1. Si$_{18.6}$Zr$_{13.8}$B$_{10.8}$O$_{8.5}$N$_{48.3}$ glass: ML-r²SCAN+rVV10 (remark: a learned potential made the glass) formation energy -1.5 eV per atom
2. amorphous Ga40W24La21Si15 oxide: ML-r²SCAN+rVV10 (remark: a learned potential made the glass) formation energy -2.6 eV per atom
3. non-crystalline C0.63B0.21Sb0.16 (ρ = 2.051 g/cm³): ML-r²SCAN+rVV10 (remark: a learned potential made the glass) formation energy 0.4 eV per atom
4. amorphous In58Zn30Ga12 oxide: ML-r²SCAN+rVV10 (remark: a learned potential made the glass) formation energy -1.7 eV per atom
5. non-crystalline La0.74Bi0.1Al0.1Si0.06O1.53: ML-r²SCAN+rVV10 (remark: a learned potential made the glass) formation energy -3.4 eV per atom
6. non-crystalline S0.44Ga0.26Te0.23Ag0.07: ML-r²SCAN+rVV10 (remark: a learned potential made the glass) formation energy -0.4 eV per atom
7. amorphous Al67Si15Ni11Zr7 oxide: ML-r²SCAN+rVV10 (remark: a learned potential made the glass) formation energy -3.1 eV per atom
8. Si$_{24.5}$P$_{8.6}$O$_{59.5}$N$_{7.4}$ glass: ML-r²SCAN+rVV10 (remark: a learned potential made the glass) formation energy -2.6 eV per atom
9. amorphous Ge40S43Te17: ML-r²SCAN+rVV10 (remark: a learned potential made the glass) formation energy -0.1 eV per atom
10. non-crystalline Sc0.67Mg0.33O1.34: ML-r²SCAN+rVV10 (remark: a learned potential made the glass) formation energy -3.5 eV per atom
11. a-Ni0.63Zn0.37: ML-DFT-r2SCAN (remark: a learned potential made the glass) formation energy -0.1 eV per atom
12. non-crystalline Nb0.75Lu0.25O2.25: ML-r²SCAN+rVV10 (remark: a learned potential made the glass) formation energy -3.1 eV per atom
13. non-crystalline B0.75Nb0.18Si0.07O1.71: ML-r²SCAN+rVV10 (remark: a learned potential made the glass) formation energy -2.6 eV per atom
14. non-crystalline strontium niobium magnesium oxynitride (Sr0.64Nb0.26Mg0.1O0.769N0.414): ML-r²SCAN+rVV10 (remark: a learned potential made the glass) formation energy -2.4 eV per atom
15. non-crystalline InGaSnOx (In:Ga:Sn = 39:34:27): ML-r²SCAN+rVV10 (remark: a learned potential made the glass) formation energy -1.8 eV per atom
16. amorphous W38B44Ir18: ML-DFT-r2SCAN (remark: a learned potential made the glass) formation energy 0.0 eV per atom
17. non-crystalline In0.68Ga0.19Zr0.13O1.56: ML-r²SCAN+rVV10 (remark: a learned potential made the glass) formation energy -2.1 eV per atom
18. amorphous As45La23Ga20Hf12 oxide: ML-r²SCAN+rVV10 (remark: a learned potential made the glass) formation energy -2.5 eV per atom
19. non-crystalline Ca0.41Ge0.35As0.21Se0.03: ML-r²SCAN+rVV10 (remark: a learned potential made the glass) formation energy -0.6 eV per atom
20. non-crystalline yttrium silicon hafnium lanthanum oxynitride (Y0.66Si0.2Hf0.08La0.06O0.704N0.624): ML-r²SCAN+rVV10 (remark: a learned potential made the glass) formation energy -2.7 eV per atom
21. non-crystalline Zn0.42As0.33Se0.15Ge0.1: ML-r²SCAN+rVV10 (remark: a learned potential made the glass) formation energy -0.2 eV per atom
22. non-crystalline N0.5B0.43W0.07: ML-DFT-r2SCAN (remark: a learned potential made the glass) formation energy -1.0 eV per atom
23. non-crystalline Se0.61Ge0.21In0.18: ML-r²SCAN+rVV10 (remark: a learned potential made the glass) formation energy -0.4 eV per atom
24. non-crystalline Se0.85Sb0.1Ge0.05: ML-r²SCAN+rVV10 (remark: a learned potential made the glass) formation energy 0.0 eV per atom
25. amorphous Ta66P20La14 oxide: ML-r²SCAN+rVV10 (remark: a learned potential made the glass) formation energy -3.0 eV per atom
26. amorphous Sn65Si25W10 oxide: ML-r²SCAN+rVV10 (remark: a learned potential made the glass) formation energy -2.0 eV per atom
27. non-crystalline Ta0.43Ti0.34Ge0.23O2.21: ML-r²SCAN+rVV10 (remark: a learned potential made the glass) formation energy -2.8 eV per atom
28. a-Ca0.53Zr0.28Ti0.19: ML-DFT-r2SCAN (remark: a learned potential made the glass) formation energy 0.2 eV per atom
29. non-crystalline As0.4P0.36Se0.24: ML-r²SCAN+rVV10 (remark: a learned potential made the glass) formation energy 0.1 eV per atom
30. non-crystalline Ta0.7Bi0.14Si0.09La0.07O2.25: ML-r²SCAN+rVV10 (remark: a learned potential made the glass) formation energy -2.9 eV per atom
31. amorphous Fe57Si30Mg13 oxynitride with 28% N: ML-r²SCAN+rVV10 (remark: a learned potential made the glass) formation energy -2.0 eV per atom
32. non-crystalline Ta0.94Y0.06Ox: ML-r²SCAN+rVV10 (remark: a learned potential made the glass) formation energy -3.1 eV per atom